Values estimated by a neural network

We ran ML-HSE06 on arsenic-site palladium in tetragonal MgBeSn₂As₄ (space group I4̄) (remark: further charges may be stable) and found that its transition level above valence band (+1/0) is 0.17 eV.

When I on O's site in Pb5HfSi4O15 (space group P1) is calculated with ML-r²SCAN with HSE06 band edges (remark: further charges may be stable), the transition level above valence band (+1/0) is 3.38 eV.

When copper-site terbium in orthorhombic Cu₂HgSiSe₄ (space group Pmn2₁) is calculated with ML-DD-RSH-CAM (remark: further charges may be stable; 4f levels left out), the transition level above valence band (+1/0) is 1.31 eV.

We ran ML-r²SCAN+rVV10 with HSE06 band edges on the selenium vacancy in rhombohedral WBSe₃ (space group R3m) (remark: further charges may be stable) and found that its transition level above valence band (+1/0) is 0.26 eV.

We ran ML-r²SCAN with HSE06 band edges on oxygen-site fluorine in orthorhombic yttrium tungstate (space group Pbcn) (remark: further charges may be stable) and found that its transition level above valence band (+1/0) is 4.29 eV.

We ran ML-HSE06 on scandium-site hafnium in cubic scandium nitride (space group Fm3̄m) (remark: further charges may be stable) and found that its transition level above valence band (+1/0) is 0.90 eV.

We ran ML-r²SCAN with HSE06 band edges on N on O's site in C29H28O4 (space group I-4) (remark: further charges may be stable) and found that its transition level above valence band (+1/0) is 0.16 eV.

We ran ML-DD-RSH-CAM on sulfur-site chlorine in cubic IrPS (space group P2₁3) (remark: further charges may be stable) and found that its transition level above valence band (+1/0) is 2.22 eV.

When silicon-site calcium in orthorhombic Cu₂HgSiSe₂S₂ (space group Fmm2) is calculated with ML-HSE06 (remark: further charges may be stable), the transition level above valence band (+1/0) is 0.23 eV.

We ran ML-HSE06 on sulfur-site platinum in monoclinic Li₂P₂S₆ (space group C2/m) (remark: further charges may be stable) and found that its transition level above valence band (+1/0) is 1.01 eV.

When the nitrogen vacancy in cation-ordered wurtzite Zn₃WN₄ is calculated with ML-r²SCAN with HSE06 band edges (remark: further charges may be stable), the transition level above valence band (+1/0) is 2.47 eV.

When Ga on Li's site in LiGaS2 (space group Pna21) is calculated with ML-r²SCAN with HSE06 band edges (remark: further charges may be stable), the transition level above valence band (+1/0) is 2.47 eV.

We ran ML-HSE06 on indium-site yttrium in tetragonal AgIn₂PSe₂ (space group I4̄m2) (remark: further charges may be stable) and found that its transition level above valence band (+1/0) is 0.01 eV.

We ran ML-HSE06 on magnesium-site aluminum in tetragonal Mg₂Cd₃TeS₄ (space group I4̄m2) (remark: further charges may be stable) and found that its transition level above valence band (+1/0) is 1.71 eV.

We ran ML-HSE06 on the indium vacancy in cubic In₃GaP₄ (space group P4̄3m) (remark: further charges may be stable) and found that its transition level above valence band (+1/0) is 1.15 eV.

We ran ML-r²SCAN with HSE06 band edges on sulfur-site fluorine in orthorhombic Sc₂SeS₂ (space group Immm) (remark: further charges may be stable) and found that its transition level above valence band (+1/0) is 2.11 eV.

When As vacancy in Li3AsSe4 (space group P-43m) is calculated with ML-r²SCAN with HSE06 band edges (remark: further charges may be stable), the transition level above valence band (+1/0) is 1.22 eV.

We ran ML-r²SCAN with HSE06 band edges on the oxygen vacancy in monoclinic Sr₂BiCuO₆ (space group C2/m) (remark: further charges may be stable) and found that its transition level above valence band (+1/0) is 1.35 eV.

When Br on Te's site in CsNaTe (space group P4/nmm) is calculated with ML-HSE06 (remark: further charges may be stable), the transition level above valence band (+1/0) is 2.83 eV.

We ran ML-r²SCAN with HSE06 band edges on gallium-site chromium in cubic gallium arsenide (space group F4̄3m) (remark: further charges may be stable) and found that its transition level above valence band (+1/0) is 0.26 eV.

When oxygen-site fluorine in monoclinic SiTeO₅ (space group P2₁/c) is calculated with ML-HSE06 (remark: further charges may be stable), the transition level above valence band (+1/0) is 3.10 eV.

When niobium-site iron in monoclinic Ca₂NdNbO₆ (space group P2₁/c) is calculated with ML-DD-RSH-CAM (remark: further charges may be stable; 4f levels left out), the transition level above valence band (+1/0) is 1.12 eV.

We ran ML-HSE06 on beryllium-site aluminum in tetragonal CsBeZnGeP₃ (space group P4/nmm) (remark: further charges may be stable) and found that its transition level above valence band (+1/0) is 0.64 eV.

We ran ML-HSE06 on hafnium-site niobium in monoclinic KHfS₂F (space group P2₁/m) (remark: further charges may be stable) and found that its transition level above valence band (+1/0) is 1.58 eV.